Values estimated by a neural network (not calculations)

At the ML-G0W0 with spin-orbit coupling level, ZnCdMgP$_{2}$ (space group P3m1, #156) shows an estimated electronic band gap of 1.3 eV. At the ML-HSE06 level, Ta$_{2}$SiO$_{7}$ (space group P2, #3) shows an estimated electronic band gap of 4.7 eV.